Estimates for ideal, clean interfaces

Calculations on the Ti2N(110) [P42/mnm]/Ta(110) [Im-3m] interface with ML-predicted r²SCAN+rVV10 yield a work of separation of 3.95 J/m². Calculations on the TiGa3(112) [I4/mmm]/TbHg(100) [Pm-3m] interface with ML-predicted r²SCAN+rVV10 yield a work of separation of 2.75 J/m².